Estimates, from a fitted model

For each compound: ML-estimated formation enthalpy [eV/atom]; ML-estimated incompressibility [gigapascals]; ML-estimated thermal conductivity λ [W/(m K)]
LuMn -0.09 67 13.9
PtAu2 0.02 210 186
SnAl4S7 (P-3m1, #164) -1.17 30 1.58
VZn -0.06 130 35.0
PtSi2 -0.44 170 30.1
Ni2PtS4 -0.44 100 7.8
BiSBr0.13Cl0.87 -0.69 31 0.78
ErI0.8Cl0.2O (R-3m, #166) -3.09 44 2.75